Source of all values: a machine-learned model estimating the named method's output, not calculations or measurements. Some random noise has been added.

Based on ML-r2SCAN, the best-site segregation energy for an extra Hf atom between lattice sites in the interfacial region of CaBi2/Si(001) (remark: an idealized interface) is estimated at -1.33 eV.
Estimated segregation energy (final minus initial energy as the dopant leaves the semiconductor interior for the best interface site) for one B atom in place of a host Si atom at the interface that Si(001) forms with amorphous TiO2 (remark: an idealized interface; a learned potential made the glass) (ML-r2SCAN): -1.04 eV.
The value we adopt for the ML-r2SCAN segregation energy per dopant atom of the Lu3Si5 (AlB2 type with ordered vacancies)/Ge(110) heterointerface hosting N on a host lattice site (remark: an idealized interface) is about -3.2 eV.
The best-site segregation energy obtained with ML-r2SCAN for the As_Si substitutional defect at the interface that SiGe(110) forms with Nb (remark: an idealized interface) is -0.88 eV.
Property: best-site segregation energy; system: the amorphous SiO1.22N0.52/Si(001) heterointerface hosting Ge on the Si sublattice (remark: an idealized interface; a learned potential made the glass); ML-r2SCAN value: 0.1 eV.
Method: ML-r2SCAN; property: interfacial segregation energy (energy at the preferred interface site, taking the semiconductor interior as zero); structure: the Na_i defect where Zr2Si meets Ge(001) (remark: an idealized interface); value: -1.49 eV.
ML-r2SCAN minimum segregation energy (interface minus semiconductor interior, at the most favourable site) for an interstitial W atom placed at the TaN (rock salt)-on-Si(111) interface (remark: an idealized interface): -0.73 eV.
At the ML-r2SCAN level, the bulk-to-interface transfer energy (dopant energy at the best interface site minus that in the semiconductor) for the NbB2/Si(110) heterointerface hosting In at a site normally held by Si (remark: an idealized interface) is -1.9 eV.
Density functional theory with ML-r2SCAN puts the segregation energy for the F_i defect at the plane of contact between Pb and Si(001) (remark: an idealized interface) at -2.66 eV.
In the case of the B-on-Si substitution at the Si(001) face beneath a layer of LaGe (remark: an idealized interface), the segregation energy (best interface site versus semiconductor bulk, negative values favour pile-up) from ML-r2SCAN is about -0.6 eV.
As for a single B interstitial sitting between the Ca film and the Si(001) surface (remark: an idealized interface), the interface segregation energy (referenced to the dopant inside the semiconductor, negative if the best interface site attracts it) with ML-r2SCAN comes out at about -2.91 eV.
Result for Ge occupying one Si site at the amorphous Al0.6Ti0.4O1.7/Si(001) interface (remark: an idealized interface; a learned potential made the glass), ML-r2SCAN level, dopant segregation energy: about 0.25 eV.
Applied to Al on a host lattice site in the interfacial region of PtIn2/Ge(001) (remark: an idealized interface), ML-r2SCAN gives the interface segregation energy as -1.1 eV.
For a system consisting of one Co atom in an interstitial position sitting between the Hf (hcp) film and the Si(001) surface (remark: an idealized interface), the ML-r2SCAN segregation energy per atom (most stable interface position minus a position inside the semiconductor) is -2.5 eV.
With exchange and correlation described by ML-r2SCAN, the dopant segregation energy for Cl at an interstitial site at the buried interface of NiAl-covered Si(110) (remark: an idealized interface) is -1.9 eV.
If ML-r2SCAN is used for the Fe3Si/Si(111) interface with one O atom in an interstitial position (remark: an idealized interface), the resulting segregation energy per dopant atom is -0.5 eV.
With the ML-r2SCAN functional, the bulk-to-interface segregation energy for Mg on the Ge sublattice at the junction of Ti2N and Ge(111) (remark: an idealized interface) works out to -1.1 eV.
We report the ML-r2SCAN bulk-to-interface transfer energy (dopant energy at the best interface site minus that in the semiconductor) for substitutional Sn on the Si site at the junction of amorphous Ti0.8Si0.2O2 and SiGe(001) (remark: an idealized interface; a learned potential made the glass) as about 0.1 eV.
